LuTa3O9 [Pnma], at 300 K by ML-DFT-r2SCAN => lattice thermal conductivity without isotope scattering 5 W m⁻¹ K⁻¹